- amorphous Ge35Sb10Se55: ML-r2SCAN+rVV10 (remark: a learned potential made the glass) per-atom formation energy -0.15 eV/atom
- hexagonal CuNb4S8 (P63/mmc, no. 194): ML-r²SCAN (remark: without LO-TO splitting) maximum zone-center phonon frequency (no LO-TO splitting) 413 cm⁻¹
- tetragonal Cs3Si2GeAu3S12 (P42/mnm, no. 136): ML-r²SCAN bulk modulus B 12.8 GPa
- cubic CaO(100)/hexagonal WS2(0001): ML-r2SCAN+rVV10 (remark: this method failed a lab check) ideal work of separation 0.42 J m-2